Estimates, from a fitted model

compound | ML-estimated thermal conductivity [W/mK]
SrH2O2 = 8.1
KHo(WO4)2 (C2/c) = 2.91
aluminum tin selenide Al4SnSe7 = 1.09
NaGaS2 = 3.50
Ag3Ga8K3Cs2Se16 = 0.52
Mn0.8245Sr0.1455Fe0.02V0.005CO3 = 3.09
MgPSbSn = 3.61
Na2Co3S4 = 2.66
Y2Zr2O7 (yttrium zirconate) = 2.21
Cd2InAgSe4 (I-42m) = 1.61
As2Ca0.75Ba0.25Ge = 2.01
Ti(WO4)2 = 3.70
samarium titanium selenide Sm2Ti2Se7 = 0.70
K3Mg3Ge3N7 = 4.16
ZrNiPb intermetallic = 7.4
Cd0.9Hg0.1SiP2 = 8.5
LaCsC4O8 = 1.74
terbium niobium oxide Tb3NbO7 = 0.98
CeFe4Rh12 intermetallic = 16.6
Ag3Se4F = 0.91
nickel oxide Ni2O = 23.9
Ba2Ni2.82Mn0.18Br2O4 = 2.30
copper tin phosphide Cu3SnP7 = 3.26
SbBr5 (antimony pentabromide) = 0.79